These calculated values have been blurred a little, so none is exact.

Note that the approximate DFT-HSE06 association energy (positive = bound) for As_Ga (q = +1) + Sn_Ga (q = +1) -> (As_Ga–Sn_Ga) (q = +2) for a tin atom occupying a gallium lattice site complexed with an arsenic-on-gallium antisite in AsGa is about -0.08 eV.
Using approximate DFT-HSE06, we find that the association energy (positive = bound) for Fermi level at the valence band maximum for a nitrogen-on-boron antisite complexed with an aluminum atom occupying a boron lattice site in h-BN (P63/mmc, #194) (remark: N_B(+2) may not be converged) is 0.7 eV.
The approximate DFT-HSE06 result for the association energy (positive = bound) for Be_Ga (q = +1) + Ti_Ga (q = +1) -> (Be_Ga–Ti_Ga) (q = +2) of a titanium atom occupying a gallium lattice site complexed with a beryllium atom occupying a gallium lattice site in beta-Ga2O3 (remark: the host may rearrange around Be_Ga–Ti_Ga(+2)) is about -0.09 eV.
The approximate DFT-HSE06 data give the association energy (positive = bound) for Mo_In (q = +2) + N_O (q = -1) -> (Mo_In–N_O) (q = +1) for a nitrogen atom occupying an oxygen lattice site complexed with a molybdenum atom occupying an indium lattice site in cubic In2O3 as about 1.29 eV.
For a titanium atom occupying a zirconium lattice site complexed with a calcium atom occupying a zirconium lattice site in monoclinic O2Zr (P21/c, #14) (remark: the host may rearrange around Ca_Zr–Ti_Zr(+1); a lower state of Ca_Zr–Ti_Zr(+1) may be missing; the host may rearrange around Ca_Zr(0)), the association energy (positive = bound) for Ca_Zr (q = 0) + Ti_Zr (q = +1) -> (Ca_Zr–Ti_Zr) (q = +1) expected from approximate DFT-HSE06 is 1.40 eV.
Using approximate DFT-r2SCAN, we find that the association energy (positive = bound) for Ga_Ge (q = -1) + V_Ge (q = -1) -> (Ga_Ge–V_Ge) (q = -2) for a gallium-vacancy complex in Ge is 0.1 eV.
Q: What is the approximate DFT-HSE06 association energy (positive = bound) for Ti_Hf (q = +1) + Li_i (q = +1) -> (Ti_Hf–Li_i) (q = +2) for lithium at an interstitial site complexed with a titanium atom occupying a hafnium lattice site in m-HfO2? A: about 0.47 eV.
If approximate DFT-HSE06 is used for Ga on As's site next to In on Ga's site in zinc-blende GaAs (F-43m), the resulting association energy (positive = bound) for Fermi level in the middle of the gap is about 0.11 eV.
System: Nb on Sn's site next to a vacancy of O in rutile SnO2 (P42/mnm); functional: approximate DFT-HSE06; association energy (positive = bound) for Fermi level at the valence band maximum: about -0.5 eV.
The approximate PBE0 association energy (positive = bound) for Ti_Hf (q = -1) + O_i (q = -2) -> (Ti_Hf–O_i) (q = -3) for interstitial oxygen complexed with a titanium atom occupying a hafnium lattice site in monoclinic HfO2 is 0.39 eV.
We report the approximate DFT-HSE06 association energy (positive = bound) for Fermi level at the valence band maximum for N on O's site next to P on Si's site in ZrSiO4 (I41/amd) (remark: N_O–P_Si(+6) may not be converged; N_O(+5) can rearrange into a lower defect; N_O(+5) may not be converged; the host may rearrange around N_O(+5)) as -1.81 eV.
The approximate DFT-HSE06 association energy (positive = bound) for La_Sr (q = +1) + Sc_Ti (q = -1) -> (La_Sr–Sc_Ti) (q = 0) for a scandium atom occupying a titanium lattice site complexed with a lanthanum atom occupying a strontium lattice site in antiferrodistortive O3SrTi (remark: sensitive to the host's soft mode; the perfect host can distort, which the reference lacks) is about 0.29 eV.
Turning to a sodium atom occupying a calcium lattice site complexed with a sodium atom occupying a calcium lattice site in cubic CaF2, the approximate DFT-r2SCAN association energy (positive = bound) for Na_Ca (q = -1) + Na_Ca (q = -1) -> (Na_Ca–Na_Ca) (q = -2) amounts to about -0.26 eV.
